Be2AsN3 (space group Cmc21), As and Be on each other's sites, charge: 0
functional: ML-r²SCAN
energy to exchange two nearby atoms: 4.71 eV

Ca3Ga2As4 (space group Pnnm), Ca and Ga on each other's sites, charge: 0
functional: ML-r²SCAN+rVV10
energy to exchange two nearby atoms: 2.29 eV

CrPt3 (space group Pm-3m), Cr and Pt on each other's sites, charge: 0
functional: ML-r²SCAN
energy to exchange two nearby atoms: 0.68 eV

HgTiGeO5 (space group P2_1/c), Ge and Ti on each other's sites, charge: 0
functional: ML-r²SCAN
energy to exchange two nearby atoms: 0.55 eV